La18TaSi6Ge2Sb3Pd (Pnma) / ML-r2SCAN meta-GGA / L* value: 74
Y4CCuMo2 (P2/m) / ML-r2SCAN meta-GGA / DOS at the Fermi level: 0.7 per eV per atom
Ga14AlGe (P63/mmc) / ML-r2SCAN meta-GGA / calculated density: 6.2 g/cc
Co4NiPt3 (I4/mmm) / ML-r2SCAN meta-GGA / abs. cross section per particle volume (small sphere in water, 400–700 nm): 12 μm²/μm³